Properties predicted by machine learning for possibly hypothetical materials:

Calculations on interstitial H in Mg2PbSnP4 (I-4) with an ML model of the study of a defect (r²SCAN+rVV10, against HSE06's band edges) (remark: further charges may be stable) yield a defect's formation energy in mid-gap, under the growth that favours it of 1.17 eV.
Calculations on interstitial Bi in Bi12SnO20 (I23) (in the growth that favours it most) with ML-r²SCAN with HSE06 band edges (remark: further charges may be stable) yield a formation energy with Fermi level in mid gap of 2.16 eV.